Estimates, from a fitted model

ML-estimated highest optical phonon frequency [cm⁻¹]
Cu<sub>0.8</sub>Mg<sub>0.2</sub>Bi<sub>2</sub>O<sub>4</sub>, 650
Rb2NaSc0.96Ti0.04F6, 510
SrFe<sub>2</sub>S<sub>3</sub>, 400
Li<sub>2</sub>Zn<sub>3</sub>GaO<sub>8</sub>, 760
NaGeON, 880
KRuP<sub>4</sub>O<sub>12</sub>, 1300
SrHo<sub>2</sub>ZnO<sub>5</sub>, 670
Ni<sub>3</sub>SO<sub>6</sub>, 1100